Surrogate-model predictions

{"formula": "bismuth ruthenate (100) [Fd-3m] on sodium fluoride (100) [Fm-3m]", "xc": "ML-predicted r²SCAN+rVV10", "remark": "this method failed a lab check: work of separation", "ideal work of separation [J m-2]": 0.6}
{"formula": "I4/mmm Bi2O2Se(101) on P-3m1 Tm2O2S(0001)", "xc": "ML-predicted r²SCAN+rVV10", "ideal work of separation [J m-2]": 0.6}
{"formula": "I-42d ZnSnP2(110) on R-3m NaHoS2(0001)", "xc": "ML-predicted r²SCAN+rVV10", "ideal work of separation [J m-2]": 0.3}
{"formula": "NdPt2(110) [Fd-3m] on molybdenum dioxide (101) [P42/mnm]", "xc": "ML-predicted r²SCAN+rVV10", "ideal work of separation [J m-2]": 2.8}
{"formula": "copper disulfide (110) [Pa-3] on bismuth indate (010) [Pna21]", "xc": "ML-predicted r²SCAN+rVV10", "remark": "this method failed a lab check: work of separation", "ideal work of separation [J m-2]": 1.1}
{"formula": "magnesium orthogermanate (110) [Fd-3m] on zinc gallate (110) [Fd-3m]", "xc": "ML-predicted r²SCAN+rVV10", "ideal work of separation [J m-2]": 4.2}
{"formula": "titanium nitride (100) [Fm-3m] on barium zirconate (100) [Pm-3m]", "xc": "ML-predicted r²SCAN+rVV10", "remark": "this method failed a lab check: work of separation", "ideal work of separation [J m-2]": 2.5}
{"formula": "P4/nmm Bi2OS2(001) on P-3m1 ZrSe2(0001)", "xc": "ML-predicted r²SCAN+rVV10", "ideal work of separation [J m-2]": 0.3}
{"formula": "YRh2(100) [Fd-3m] on nickel(110) [Fm-3m]", "xc": "ML-predicted r²SCAN+rVV10", "ideal work of separation [J m-2]": 3.4}
{"formula": "triiron aluminide (100) [Fm-3m] on HoTl(110) [Pm-3m]", "xc": "ML-predicted r²SCAN+rVV10", "ideal work of separation [J m-2]": 2.8}
{"formula": "Ti3InN(100) [Pm-3m] on VTc(110) [Pm-3m]", "xc": "ML-predicted r²SCAN+rVV10", "ideal work of separation [J m-2]": 4.1}
{"formula": "SRO(010) [Pnma] on aluminum phosphide (100) [F-43m]", "xc": "ML-predicted r²SCAN+rVV10", "remark": "this method failed a lab check: work of separation", "ideal work of separation [J m-2]": 2.5}
{"formula": "titanium disulfide (0001) [P-3m1] on BaHfN2(001) [P4/nmm]", "xc": "ML-predicted r²SCAN+rVV10", "ideal work of separation [J m-2]": 1}
{"formula": "LaCu2(10-11) [P6/mmm] on tantalum nitride (100) [Fm-3m]", "xc": "ML-predicted r²SCAN+rVV10", "ideal work of separation [J m-2]": 1.8}
{"formula": "HgIn(10-14) [R-3m] on zirconia(101) [P42/nmc]", "xc": "ML-predicted r²SCAN+rVV10", "remark": "this method failed a lab check: work of separation", "ideal work of separation [J m-2]": 0.6}
{"formula": "Cr(110) on LaInO3(001) (orthorhombic perovskite structure)", "xc": "ML-predicted r²SCAN+rVV10", "remark": "this method failed a lab check: a work of adhesion's change between two substrates", "ideal work of separation [J m-2]": 2.9}
{"formula": "C2/m MgV2O6(001) on Pna21 ZnSiN2(100)", "xc": "ML-predicted r²SCAN+rVV10", "ideal work of separation [J m-2]": 1.3}
{"formula": "YPt2(100) [Fd-3m] on molybdenum trioxide (100) [Pnma]", "xc": "ML-predicted r²SCAN+rVV10", "remark": "this method failed a lab check: work of separation", "ideal work of separation [J m-2]": 3.2}
{"formula": "P4/mmm MnPt(101) on P6422 TaSi2(0001)", "xc": "ML-predicted r²SCAN+rVV10", "ideal work of separation [J m-2]": 3.9}
{"formula": "Mo5Ge3(100) [I4/mcm] on YCu5(10-10) [P6/mmm]", "xc": "ML-predicted r²SCAN+rVV10", "ideal work of separation [J m-2]": 2.4}
{"formula": "NbPd3(001) [I4/mmm] on Pd3Te2(010) [Cmcm]", "xc": "ML-predicted r²SCAN+rVV10", "ideal work of separation [J m-2]": 3.4}
{"formula": "Ru5Si3(010) [Pbam] on LaZn5(10-10) [P6/mmm]", "xc": "ML-predicted r²SCAN+rVV10", "ideal work of separation [J m-2]": 4.3}
{"formula": "Ni3Ge(110) [Pm-3m] on magnesium iodide (0001) [P-3m1]", "xc": "ML-predicted r²SCAN+rVV10", "remark": "this method failed a lab check: work of separation", "ideal work of separation [J m-2]": 0.8}
{"formula": "vanadium(110) coating on zabuyelite-structured lithium carbonate (001)", "xc": "ML-predicted r²SCAN+rVV10", "remark": "this method failed a lab check: a work of adhesion's change between two substrates", "ideal work of separation [J m-2]": 1.2}